* TiNbC (C2/m, monoclinic): ML-r2SCAN C_abs/V of a small sphere in water (400–700 nm) 12.8 μm²/μm³
* Y₃CuAl₃Fe₂ (P6̄2m, hexagonal): ML-r2SCAN C_abs/V of a small sphere in water (400–700 nm) 15.0 μm²/μm³
* ZrV₂Zn (P4/mmm, tetragonal): ML-r2SCAN C_abs/V of a small sphere in water (400–700 nm) 11.2 μm²/μm³
* V3Fe3Co14 (Pm-3): ML-r2SCAN C_abs/V of a small sphere in water (400–700 nm) 9.4 μm²/μm³
* CaPdHf₄ (P2₁/m, monoclinic): ML-r2SCAN C_abs/V of a small sphere in water (400–700 nm) 16.4 μm²/μm³
* SrZn2Al4 (Cmmm): ML-r2SCAN C_abs/V of a small sphere in water (400–700 nm) 8.66 μm²/μm³
* PtPdAs (P6̄2m, hexagonal): ML-r2SCAN C_abs/V of a small sphere in water (400–700 nm) 15.0 μm²/μm³
* Mg6ZnIn5 (P2/m): ML-r2SCAN C_abs/V of a small sphere in water (400–700 nm) 6.09 μm²/μm³
* Rh2PtAl2 (P4/mbm): ML-r2SCAN C_abs/V of a small sphere in water (400–700 nm) 19.9 μm²/μm³
* LiHfGaTe3 (Cmcm): ML-r²SCAN+rVV10 C_abs/V of a small sphere in water (400–700 nm) 10.4 μm²/μm³
* ScNbCuPt (Pmmm, orthorhombic): ML-r2SCAN C_abs/V of a small sphere in water (400–700 nm) 18.0 μm²/μm³
* Ba2Cu6SiP (R-3m): ML-r2SCAN C_abs/V of a small sphere in water (400–700 nm) 21.1 μm²/μm³
* Ti₆InGa₅ (Immm, orthorhombic): ML-r2SCAN C_abs/V of a small sphere in water (400–700 nm) 14.5 μm²/μm³
* Zn₂La (P3̄m1, trigonal): ML-r2SCAN C_abs/V of a small sphere in water (400–700 nm) 18.3 μm²/μm³
* Fe₅CoAl₆ (Cmmm, orthorhombic): ML-r2SCAN C_abs/V of a small sphere in water (400–700 nm) 15.9 μm²/μm³
* LiMg₃Sc₁₆Mn₁₂ (P1̄, triclinic): ML-r2SCAN C_abs/V of a small sphere in water (400–700 nm) 20.3 μm²/μm³
* Y2InBi4 (P-4m2): ML-r²SCAN+rVV10 C_abs/V of a small sphere in water (400–700 nm) 12.0 μm²/μm³
* DyPtGa (Pnma, orthorhombic): ML-r2SCAN C_abs/V of a small sphere in water (400–700 nm) 20.8 μm²/μm³
* Mn2Al5V4CoCu2 (P4/mmm): ML-r2SCAN C_abs/V of a small sphere in water (400–700 nm) 12.5 μm²/μm³
* Zr₃Ir₂Al₉ (Immm, orthorhombic): ML-r2SCAN C_abs/V of a small sphere in water (400–700 nm) 12.9 μm²/μm³
* Hf₃VNi₁₂B₇ (R3̄m, rhombohedral): ML-r2SCAN C_abs/V of a small sphere in water (400–700 nm) 16.8 μm²/μm³
* CaMg5Sn2 (Immm): ML-r2SCAN C_abs/V of a small sphere in water (400–700 nm) 10.4 μm²/μm³
* Zr₅Cu₄Nb (R3, rhombohedral): ML-r2SCAN C_abs/V of a small sphere in water (400–700 nm) 16.5 μm²/μm³
* TiVMoAl (F4̄3m, cubic): ML-r2SCAN C_abs/V of a small sphere in water (400–700 nm) 9.8 μm²/μm³